Calculated results with some random noise added

With approximate HSE06, we obtain for the nearest-neighbour configuration of Zr substituting for Hf and Sr substituting for Hf in polar orthorhombic HfO2 (remark: the host may rearrange around Sr_Hf–Zr_Hf(+2); the host may rearrange around Sr_Hf–Zr_Hf(+1)) an energy of the +2/+1 transition above the valence band top of 1.2 eV.